# Neural-network predictions for possibly hypothetical materials (not calculations)

Within ML-r2SCAN+rVV10, PbAl2Ge2O8 [P-3] is found to have a magnetic moment per atom of 0.000 μB per atom.
Te3Cr5Ni5Au5 [C2, #5] was studied in ML-r²SCAN, where its Young modulus equals 87 GPa.
Within ML-r2SCAN+U+rVV10, MnTiO3F [Cc, #9] is found to have a Ranganathan–Ostoja-Starzewski anisotropy index of 0.98.
fcc cobalt monohydride was studied in ML-r²SCAN, where its CIELAB lightness L* equals 80.6.
lanthanum orthoborate (LaBO3) [P-1, #2] was studied in ML-r²SCAN, where its Fröhlich α (holes) equals 6.0.
Within ML-r²SCAN, Zr2MoAl [P-3m1, #164] is found to have a F_vib(1000 K) of -366 meV atom⁻¹.
Within ML-r²SCAN, Ti2TaIn [Cmcm] is found to have a LSPR quality factor −ε′/ε″ (λ = 633 nm) of 0.00.
CaGa2As2 [P63/mmc, #194] was studied in ML-r²SCAN, where its specific heat cv at 298 K equals 0.358 kJ/(kg K).
potassium trivanadate (KV3O8) [P21/m, #11] was studied in ML-r²SCAN, where its atomization energy per atom with SOC equals 5.65 eV/atom.
Within ML-r²SCAN, SrMn2P [R-3m] is found to have a resistivity–mean free path product along the best axis of 25.2 ×10⁻¹⁶ Ω m².
B2Cr3O12 [Fddd] was studied in ML-r²SCAN, where its width of the largest phonon bandgap equals 221 cm⁻¹.
Mg3GaZn2 [C2/c, #15] was studied in ML-r²SCAN, where its reflectance at 550 nm equals 80.1 %.
Within ML-r²SCAN, Ca3Y5Te8 [R-3m, #166] is found to have an elastic constant C11 of 96 GPa.
Pnnm OsAs2(101) on Amm2 KNbO3(100), fit 2 was studied in ML-r2SCAN+rVV10, where its interface dipole Δ equals 2.64 eV.
Pr4Zr6ZnN4 [R-3m] was studied in ML-r²SCAN, where its average sound speed v_avg equals 3.09 km/s.
Within ML-r²SCAN, Ba12Cu9Sn12Pd5Pt2 [P-4m2, #115] is found to have a reflectance at 633 nm of 49.0 %.